Machine-learning estimates for known or invented materials (not simulated directly).

Rb4Sr3Br10 (space group I4/mmm) | ML-r2SCAN+rVV10 | mh* (ab plane): 3.3 m0
K₂Na₃Sc₃Tl₆Cl₂₀ (space group P3̄m1, No. 164) | ML-r2SCAN+rVV10 | mh* (ab plane): 2.90 m0
Na₂PuBr₆ (space group P4₂/mnm, No. 136) | ML-r²SCAN | mh* (ab plane): 4.0 m0
Sr₂CaWO₆ (space group R3, No. 146) | ML-r2SCAN+U | mh* (ab plane): 5.1 m0
Ca₄CdTe₅ (space group I4/mmm, No. 139) | ML-r2SCAN+rVV10 | mh* (ab plane): 0.46 m0
La4Ce3GdCl8O8 (space group P4mm) | ML-r2SCAN+U | mh* (ab plane): 28.1 m0
Ba2Ga3W6O16F5 (space group P4/mbm) | ML-r²SCAN | mh* (ab plane): 3.2 m0
KNiIrCl₆ (space group P312, No. 149) | ML-r2SCAN+U | mh* (ab plane): 5.1 m0
CaCd₂S₃ (space group P3̄m1, No. 164) | ML-r²SCAN | mh* (ab plane): 0.92 m0
LiMg₂GaS₄ (space group I4̄2m, No. 121) | ML-r²SCAN | mh* (ab plane): 1.72 m0
RbPTeO6 (space group P-31c) | ML-r²SCAN | mh* (ab plane): 8.5 m0
TlHBrCl (space group R3m, No. 160) | ML-r2SCAN+rVV10 | mh* (ab plane): 1.14 m0
CaZrSeS₂ (space group P4/mmm, No. 123) | ML-r2SCAN+rVV10 | mh* (ab plane): 0.66 m0
Na3MnRh3Se8 (space group R-3m) | ML-r²SCAN | mh* (ab plane): 1.65 m0
AgInGeTe4 (space group I-4) | ML-r2SCAN+rVV10 | mh* (ab plane): 0.45 m0
Ca₃Sc₂O₅Cl₂ (space group I4/mmm, No. 139) | ML-r²SCAN | mh* (ab plane): 1.12 m0
Cs₂CaH₄ (space group I4/mmm, No. 139) | ML-r²SCAN | mh* (ab plane): 1.69 m0
NaTlZn₂Cl₆ (space group R3, No. 146) | ML-r2SCAN+rVV10 | mh* (ab plane): 3.4 m0
Sr₂ScHO₃ (space group P4/nmm, No. 129) | ML-r²SCAN | mh* (ab plane): 2.16 m0
CoMnGeO₄ (space group P4₁22, No. 91) | ML-r2SCAN+U | mh* (ab plane): 5.4 m0
CsRb₂Ca₂Cl₇ (space group I4/mmm, No. 139) | ML-r2SCAN+rVV10 | mh* (ab plane): 5.3 m0
GdBiP₂O₈ (space group I4̄m2, No. 119) | ML-r²SCAN | mh* (ab plane): 1.36 m0
Cs₈Tc₄Ge₃I₂Br₁₉ (space group P4/mmm, No. 123) | ML-r2SCAN+rVV10 | mh* (ab plane): 1.80 m0
Cs4Sr3I10 (space group I4/mmm) | ML-r2SCAN+rVV10 | mh* (ab plane): 2.52 m0